Estimated by a model fitted to DFT

{"formula": "AlN (aluminum nitride)", "case": "silver hopping between interstitial positions, net charge 0", "xc": "ML-predicted hybrid DFT (HSE06)", "migration barrier [eV]": 0.71}
{"formula": "ZnSe (zinc selenide)", "case": "gallium–vacancy pair moving on the selenium sublattice, triply positive", "xc": "ML-predicted hybrid DFT (HSE06)", "migration barrier [eV]": 1.69}
{"formula": "α-quartz SiO2", "sg": "P3221", "case": "interstitial Li next to interstitial Li", "xc": "estimated hybrid DFT (HSE06)", "pair binding energy (energy cost of separating the pair) for Li_i (q = +1) + Li_i (q = +1) → (Li_i-Li_i) (q = +2) [eV]": -1.17}
{"formula": "GaAs (gallium arsenide)", "case": "gallium–tungsten defect pair (Ga_As–W_Ga)", "xc": "ML-hybrid DFT (HSE06)", "pair binding energy (energy cost of separating the pair) for Ga_As (q = -1) + W_Ga (q = +1) → (Ga_As-W_Ga) (q = 0) [eV]": 1.8}
{"formula": "CuAu-I ordered InGaAs2", "sg": "P-4m2", "case": "F on As's site next to Sn on Ga's site, an ordered alloy", "xc": "ML-hybrid DFT (HSE06)", "pair binding energy (energy cost of separating the pair) for Fermi level at the valence band maximum [eV]": -0.33}
{"formula": "bixbyite indium oxide", "sg": "Ia-3, No. 206", "case": "arsenic–fluorine defect pair (As_O–F_i)", "xc": "ML-predicted hybrid DFT (HSE06)", "remark": "shallow levels aren't counted", "(4+/2+) charge transition level below the CBM [eV]": 1.19}
{"formula": "diamond (carbon)", "case": "aluminum–lithium defect pair (Al_C–Li_i)", "xc": "estimated hybrid DFT (HSE06)", "remark": "shallow levels aren't counted", "(+/0) charge transition level above the VBM [eV]": 0.29}
{"formula": "HfSiO4", "sg": "I41/amd", "case": "Na on Si's site next to a vacancy of Si", "xc": "ML-estimated hybrid DFT (HSE06)", "pair binding energy (energy cost of separating the pair) for Na_Si (q = 0) + V_Si (q = 0) → (Na_Si-V_Si) (q = 0) [eV]": 2.44}
{"formula": "GaSb (gallium antimonide)", "case": "sulfur hopping between interstitial positions, net charge 0", "xc": "estimated DFT (r2SCAN)", "migration barrier [eV]": 0.86}
{"formula": "Ge (germanium)", "case": "tin–titanium defect pair (Sn_Ge–Ti_Ge)", "xc": "ML-predicted hybrid DFT (HSE06)", "pair binding energy (energy cost of separating the pair) for Sn_Ge (q = 0) + Ti_Ge (q = 0) → (Sn_Ge-Ti_Ge) (q = 0) [eV]": 0.03}
{"formula": "InP (indium phosphide)", "case": "niobium–sulfur defect pair (Nb_In–S_P)", "xc": "estimated hybrid DFT (HSE06)", "remark": "shallow levels aren't counted", "(3+/2+) charge transition level above the VBM [eV]": 0.13}
{"formula": "Si (silicon)", "case": "calcium–vacancy pair moving on the silicon sublattice, singly negative", "xc": "ML-estimated DFT (r2SCAN)", "migration barrier [eV]": 2.46}
{"formula": "GaN (gallium nitride)", "case": "silicon–nickel defect pair (Si_Ga–Ni_i)", "xc": "surrogate hybrid DFT (HSE06)", "pair binding energy (energy cost of separating the pair) for Si_Ga (q = +1) + Ni_i (q = 0) → (Si_Ga-Ni_i) (q = +1) [eV]": 0.05}
{"formula": "bixbyite scandium oxide", "case": "tellurium–vacancy defect pair (Te_O–V_O)", "xc": "ML-estimated hybrid DFT (HSE06)", "pair binding energy (energy cost of separating the pair) for neutral pair from neutral constituents [eV]": 0.89}
{"formula": "hexagonal lanthanum oxide", "sg": "P-3m1, No. 164", "case": "silicon–sodium defect pair (Si_La–Na_i)", "xc": "ML-estimated hybrid DFT (HSE06)", "remark": "shallow levels aren't counted", "(2+/0) charge transition level above the VBM [eV]": 4.54}
{"formula": "cubic BAs", "sg": "F-43m", "case": "Cl on As's site next to Se on As's site", "xc": "ML-predicted hybrid DFT (HSE06)", "remark": "shallow levels aren't counted", "(+/-) charge transition level below the CBM [eV]": 0.11}
{"formula": "rhombohedral lanthanum aluminate", "sg": "R-3c, No. 167", "case": "carbon–hafnium defect pair (C_O–Hf_Al)", "xc": "estimated hybrid DFT (HSE06)", "pair binding energy (energy cost of separating the pair) for neutral pair from neutral constituents [eV]": 2.88}
{"formula": "3C-SiC", "sg": "F-43m", "case": "Cl on C's site next to F on Si's site", "xc": "ML-hybrid DFT (HSE06)", "pair binding energy (energy cost of separating the pair) for Cl_C (q = +3) + F_Si (q = +1) → (Cl_C-F_Si) (q = +4) [eV]": 0.86}
{"formula": "NiSi (nickel monosilicide)", "sg": "Pnma, No. 62", "case": "silver–vacancy pair moving on the silicon sublattice, orthorhombic", "xc": "surrogate DFT (r2SCAN)", "migration barrier [eV]": 1.86}
{"formula": "antiferrodistortive strontium titanate", "case": "carbon–lithium defect pair (C_Sr–Li_Sr)", "xc": "ML-hybrid DFT (HSE06)", "pair binding energy (energy cost of separating the pair) for Fermi level at the host's own trapped hole's level [eV]": 0.47}
{"formula": "zinc-blende AlAs", "sg": "F-43m", "case": "Ag on Al's site next to a vacancy of Al", "xc": "estimated hybrid DFT (HSE06)", "remark": "shallow levels aren't counted", "(2-/3-) charge transition level above the VBM [eV]": 1.41}
{"formula": "ZnO (zinc oxide)", "case": "nitrogen–nitrogen defect pair (N_O–N_i)", "xc": "ML-estimated hybrid DFT (HSE06)", "pair binding energy (energy cost of separating the pair) for N_O (q = 0) + N_i (q = 0) → (N_O-N_i) (q = 0) [eV]": 1.48}
{"formula": "h-boron nitride", "sg": "P63/mmc, No. 194", "case": "indium–magnesium defect pair (In_B–Mg_B)", "xc": "ML-predicted hybrid DFT (HSE06)", "pair binding energy (energy cost of separating the pair) for Fermi level in the middle of the gap [eV]": 0.27}
{"formula": "HfZrO4 (HZO)", "sg": "Pc, No. 7", "case": "vacancy–oxygen defect pair (V_Hf–O_i), ordered arrangement of the alloy atoms", "xc": "ML-estimated hybrid DFT (HSE06)", "pair binding energy (energy cost of separating the pair) for Fermi level in the middle of the gap [eV]": 0.33}